Properties predicted by machine learning for known or invented materials:

ML-r2SCAN run on a-SiO2/(Ra,Zr)O_x/a-HfO2 (Ra:Zr = 75:25 in the interlayer) (remark: a learned potential made the glass; this method failed a lab check; the HfO2 is largely crystalline) finished: threshold shift = -0.923 V
ML-r2SCAN run on amorphous SiO2/HfO2 with an oxide layer of 50% Ac and 50% Ti (remark: a learned potential made the glass; this method failed a lab check; the HfO2 is largely crystalline) finished: threshold shift = -0.376 V
ML-r2SCAN run on a-SiO2/(Ac,Sm)O_x/a-HfO2 (Ac:Sm = 75:25 in the interlayer) (remark: a learned potential made the glass; this method failed a lab check; the HfO2 is largely crystalline) finished: threshold shift = -0.575 V
ML-r2SCAN run on stack with Ho oxide between amorphous SiO2 and amorphous HfO2 at a coverage of 10.9×10¹⁴ cations/cm² (remark: a learned potential made the glass; this method failed a lab check; the HfO2 is largely crystalline) finished: threshold shift = -0.340 V
ML-r2SCAN run on a-SiO2/(Sr,Be)O_x/a-HfO2 (Sr:Be = 75:25 in the interlayer) (remark: a learned potential made the glass; this method failed a lab check; the HfO2 is largely crystalline) finished: threshold shift = -0.956 V
ML-r2SCAN run on a-SiO2/(Te,B)O_x/a-HfO2 (Te:B = 75:25 in the interlayer) (remark: a learned potential made the glass; this method failed a lab check; the HfO2 is largely crystalline) finished: threshold shift = -0.861 V
ML-r2SCAN run on a-SiO2/(Th,Nb)O_x/a-HfO2 (Th:Nb = 75:25 in the interlayer) (remark: a learned potential made the glass; this method failed a lab check; the HfO2 is largely crystalline) finished: threshold shift = -0.289 V
ML-r2SCAN run on a-SiO2/(Ce,Ra)O_x/a-HfO2 (Ce:Ra = 50:50 in the interlayer) (remark: a learned potential made the glass; this method failed a lab check; the HfO2 is largely crystalline) finished: threshold shift = -0.744 V